Estimates, from a fitted model

Columns: ML-estimated atomic volume [Å³]; ML-estimated melting temperature [K]; ML-estimated Debye temperature Θ_D [K]; ML-estimated compression modulus [GPa]
Ag4OsCl4 = 22 713 129 34
Ga5H7O2Rb = 15.0 538 264 20
Ho2O2(TeO4) = 13.0 2253 420 160
LiCl4Fe4SeO6F3 = 16.4 750 285 32
CsSmPdO3 = 17.3 1663 305 80
H2AuC3SNF3 = 13.5 430 165 11
Bi0.93P0.07 = 34 535 120 35
V2ReO6 = 10.2 1836 571 230
BeGaMo4O7 = 10.8 1794 517 210
SrNb2Ta6O21 (C2/m) = 13.1 1807 378 180
Na2ZnGaF7 = 12.4 1005 373 59
NdGa5BrO11 = 12.9 1653 421 130
Cu3ErB3O9 (P63cm) = 10.5 1532 481 120
AgPSe3 (C2/m) = 24 728 145 21
ReH6SiN3O4 = 10.1 657 329 27
CsCuAs3HO10 = 14.5 1001 298 39
K2LiAlP2 = 23 1148 346 32
V19Sn3Pt6W2 = 15.0 1798 354 200
DyH2FO2 = 9.7 1087 407 90
Ce4SiBr6 = 32 1254 171 28
H6C2SeOF4 = 10.5 294 226 11
CaGa2Ge4 = 21 790 276 60
LiY3Sn2O8F2 = 12.5 1963 471 140
PrHf2Ge2 = 21 2183 280 100